{"formula": "CrPd on amorphous ZrO2", "xc": "ML-r2SCAN meta-GGA", "remark": "a learned potential made the glass; this method failed a lab check", "effective work function [eV]": 4.32}
{"formula": "AlAu gate on Al2O3", "xc": "ML-r2SCAN meta-GGA", "remark": "a learned potential made the glass; this method failed a lab check", "effective work function [eV]": 4.04}
{"formula": "FePt gate on HfO2", "xc": "ML-r2SCAN meta-GGA", "remark": "a learned potential made the glass; this method failed a lab check", "effective work function [eV]": 4.74}
{"formula": "crystalline Nb3SnN4 gate on HfSiO4, with 7 interfacial O atoms per nm²", "xc": "ML-r2SCAN meta-GGA", "remark": "a learned potential made the glass; this method failed a lab check", "effective work function [eV]": 5.54}
{"formula": "BeCr on amorphous HfSiO4", "xc": "ML-r2SCAN meta-GGA", "remark": "a learned potential made the glass; this method failed a lab check", "effective work function [eV]": 4.04}
{"formula": "Bi3Ir gate on Al2O3, with 7 interfacial O atoms per nm²", "xc": "ML-r2SCAN meta-GGA", "remark": "a learned potential made the glass; this method failed a lab check", "effective work function [eV]": 5.03}
{"formula": "Mg3Rh gate on ZrO2", "xc": "ML-r2SCAN meta-GGA", "remark": "a learned potential made the glass; this method failed a lab check", "effective work function [eV]": 3.53}
{"formula": "crystalline HfZr gate on Al2O3, with 4.5 interfacial O atoms per nm²", "xc": "ML-r2SCAN meta-GGA", "remark": "a learned potential made the glass; this method failed a lab check", "effective work function [eV]": 3.57}